The ML-estimated formation enthalpy of potassium zinc oxide (K₃Zn₂O₆) is of order -1.32 eV/atom.
Inset: PrFe3B4O12; ML-estimated maximum zone-centre phonon frequency = 1400 cm⁻¹.